ML estimates for materials that may not exist (not simulated directly)

## F-43m ZnSe(111)A on Pm-3m SmRh(110), fit 2
ML-r2SCAN+rVV10 results
remark: this method failed a lab check
work of separation: 1.76 J/m²